Estimates, from a fitted model

For each compound: ML-estimated fundamental band gap [electron volts]; ML-estimated heat of formation [eV/atom]
CuNdBaS3, 2.23 -1.93
Sb5N0.15I0.85O7, 2.62 -1.32
Fe2CdTe3O10, 2.49 -1.35
BaSi2S5, 4.23 -1.37
thulium orthoniobate (TmNbO4), 4.89 -3.46
Cs4GeO4, 3.90 -1.87
LaAg3S3, 1.89 -0.97
In2FeS3.85Se0.15, 1.40 -0.69
Sn3AgK3O8, 3.13 -1.78
Cs0.3Tl3.7CdI6, 2.76 -0.72
InCe4S9Sb (Aea2, #41), 1.97 -1.81
Ba2TaN3, 2.27 -1.28
HfTe0.03TlAgS2.97, 1.55 -1.02
PbBiSe2I (I4/mmm, #139), 0.93 -0.43
HgAgTl4P (Pna21, #33), 0.61 -0.04
V4ScYb3O16, 3.66 -3.14
Sr2Zn0.3Cu1.7ZrS5, 1.67 -1.65
HgLa2BaS5, 2.39 -2.00
CdNa2GeO4, 3.69 -1.88
GeS0.05Se0.95, 1.21 -0.28
MgCu2MoO6, 2.42 -1.75
Nd2CaGe2Se8, 1.75 -1.36
Bi2LaS4Cl, 1.41 -1.15
CuY3GeSe7 (P63, #173), 1.88 -1.46